Surrogate-model predictions

* tetragonal HfH2(101) on monoclinic Ca3V2O8(100): ML-r2SCAN+rVV10 (remark: this method failed a lab check: work of separation) W_sep 1.36 J m⁻²